{"formula": "tetragonal Zr4IrSi", "sg": "P4/mcc, tetragonal", "case": "interstitial iridium diffusion, path: the easiest", "xc": "ML-r2SCAN on a learned potential's paths", "migration energy barrier [eV]": 0.93}
{"formula": "GaBSb2", "sg": "I-42d", "case": "B migration by the vacancy mechanism, charge: 3, path: the easiest", "xc": "ML-HSE06 on a learned potential's paths", "migration energy barrier [eV]": 2.52}
{"formula": "rhombohedral HgCa2O3", "sg": "R-3m, rhombohedral", "case": "calcium vacancy diffusion, ion charge: 2, path: the easiest", "xc": "ML-HSE06 on a learned potential's paths", "migration energy barrier [eV]": 1.22}
{"formula": "rhombohedral Na3Ti8B18", "sg": "R-3m, rhombohedral", "case": "interstitial titanium diffusion, path: the easiest", "xc": "ML-r2SCAN on a learned potential's paths", "migration energy barrier [eV]": 1.82}
{"formula": "cubic Sn4GeRh", "sg": "Fm-3m, cubic", "case": "interstitial tin diffusion, path: the easiest", "xc": "ML-r2SCAN on a learned potential's paths", "migration energy barrier [eV]": 0.24}
{"formula": "monoclinic SnGe3Si", "sg": "Cm, monoclinic", "case": "germanium vacancy diffusion, path: the easiest", "xc": "ML-r2SCAN on a learned potential's paths", "migration energy barrier [eV]": 0.56}
{"formula": "rhombohedral MgZrS3", "sg": "R-3, rhombohedral", "case": "magnesium vacancy diffusion, ion charge: 2, path: the easiest", "xc": "ML-r2SCAN+rVV10 on a learned potential's paths", "migration energy barrier [eV]": 1.05}
{"formula": "triclinic Y9Sc2Cu3Sn3", "sg": "P-1, triclinic", "case": "interstitial tin diffusion, path: the easiest", "xc": "ML-r2SCAN on a learned potential's paths", "migration energy barrier [eV]": 0.98}
{"formula": "monoclinic HoRuO4", "sg": "P21/c, monoclinic", "case": "holmium vacancy diffusion, ion charge: 3, path: the easiest", "xc": "ML-HSE06 on a learned potential's paths", "migration energy barrier [eV]": 2.28}
{"formula": "Ca5(BO3)3F", "sg": "Cm", "case": "F migration by the interstitial mechanism, charge: -1, path: the easiest", "xc": "ML-r2SCAN on a learned potential's paths", "migration energy barrier [eV]": 0.11}
{"formula": "magnesioferrite (MgFe2O4)", "case": "magnesium vacancy diffusion, ion charge: 2, path: the easiest", "xc": "ML-HSE06 on a learned potential's paths", "migration energy barrier [eV]": 0.76}
{"formula": "cubic Al8As7P", "sg": "F-43m, cubic", "case": "aluminum vacancy diffusion, ion charge: 3, path: the easiest", "xc": "ML-r2SCAN on a learned potential's paths", "migration energy barrier [eV]": 1.98}